Estimated by a model fitted to DFT

formula; method; remark; work of separation [J/m^2]
zircon-structured YPO4(100)/Co(0001) interface; estimated r²SCAN+rVV10; this method failed a lab check: a work of adhesion's change between two substrates; 0.82
TiAlN2(001) (P4/mmm) [rock salt (100)] on top of V3B4(112) (Immm); estimated r²SCAN+rVV10; -; 2.78
Al(111) (Fm-3m) on top of Ag2F(01-11) (P-3m1); estimated r²SCAN+rVV10; -; 1.99
Li(111) (Im-3m) on top of NdGa2(0001) (P6/mmm); estimated r²SCAN+rVV10; -; 1.95
TaNi2(001) (I4/mmm) on top of BeAl2O4(100) (Pnma); estimated r²SCAN+rVV10; this method failed a lab check: work of separation; 1.83
C2 Ni5Ge3(100) on R-3m CuAlO2(11-20); estimated r²SCAN+rVV10; this method failed a lab check: work of separation; 1.52
In(110) (I4/mmm) on top of VH2(111) (Fm-3m); estimated r²SCAN+rVV10; -; 1.19
LiOH(001) (P4/nmm) on top of Sb2S3(101) (Pnma); estimated r²SCAN+rVV10; -; 0.17
LaTe(100) (Fm-3m) on top of Zr9S2(001) (I41/amd); estimated r²SCAN+rVV10; -; 1.58
LaGa2(10-12) (P6/mmm) on top of Cu(111) (Fm-3m); estimated r²SCAN+rVV10; -; 2.25
Nb4O5(100) (P42/nmc) on top of Ag2SeO4(011) (Fddd); estimated r²SCAN+rVV10; this method failed a lab check: work of separation; 2.17
Al-terminated 211 MAX-structured Ti2AlN(0001)/Al3Sc(111) interface; estimated r²SCAN+rVV10; this method has passed no lab check, and failed one on pairs that react; 2.4
Pnnm FeP2(010) on Pna21 BeSiN2(010); estimated r²SCAN+rVV10; -; 2.37
PaIr3(111) (Pm-3m) on top of BaMg2Bi2(0001) (P-3m1); estimated r²SCAN+rVV10; this method failed a lab check: work of separation; 2.18
VP(10-10) (P63/mmc) on top of YH2(110) (Fm-3m); estimated r²SCAN+rVV10; -; 1.76
TiB2(0001) (P6/mmm) on top of Cs2TeBr6(111) (Fm-3m); estimated r²SCAN+rVV10; this method failed a lab check: work of separation; 2.11
MnAs(10-11) (P63/mmc) on top of V3B2(100) (P4/mbm); estimated r²SCAN+rVV10; -; 3.68
Nb2AlC(0001) (P63/mmc) on top of Ir(111) (Fm-3m); estimated r²SCAN+rVV10; -; 6.28
P-3m1 PtTe2(0001) on P63mc CdS(10-10); estimated r²SCAN+rVV10; this method failed a lab check: work of separation; 0.45
Sr(001) on B-ended MoB2(0001) (rhombohedral MoB2 structure); estimated r²SCAN+rVV10; this method has passed no lab check, and failed one on pairs that react; 2.63
NbP(001) (I41md) on top of InGaAs2(100) (P-4m2) [zincblende (110)]; estimated r²SCAN+rVV10; this method failed a lab check: work of separation; 2.77
Ni3Si(111) (Pm-3m) on top of Cr2AlC(0001) (P63/mmc); estimated r²SCAN+rVV10; -; 5.19
Nb4N5(100) (I4/m) on top of CuRhO2(10-14) (R-3m); estimated r²SCAN+rVV10; this method failed a lab check: work of separation; 3.45
Fddd RuAl2(001) on Pn-3m Cu2O(111); estimated r²SCAN+rVV10; -; 2.14
BiSe2(100) (C2/m) on top of ThOSe(001) (P4/nmm); estimated r²SCAN+rVV10; -; 0.55
Fe(100) (Im-3m) on top of YSi2(101) (I41/amd); estimated r²SCAN+rVV10; -; 4.12
TiAl-terminated antiperovskite-structured Ti3AlN(001)/W(110) interface; estimated r²SCAN+rVV10; this method has passed no lab check, and failed one on pairs that react; 4.19
ScB2(11-20) (P6/mmm) on top of SrO2(001) (I4/mmm); estimated r²SCAN+rVV10; this method failed a lab check: work of separation; 5.37
SiGe(110) (F-43m) on top of CdZnTe2(100) (P-4m2) [zincblende (110)]; estimated r²SCAN+rVV10; -; 1.09
R-3m NiCl2(0001) on Fm-3m CaF2(111); estimated r²SCAN+rVV10; -; 0.23
Hf2S(10-12) (P63/mmc) on top of GeTe(11-20) (R3m); estimated r²SCAN+rVV10; this method failed a lab check: work of separation; 2.58
ZrN(100) (Fm-3m) on top of BaZrO3(100) (Pm-3m); estimated r²SCAN+rVV10; this method failed a lab check: work of separation; 1.44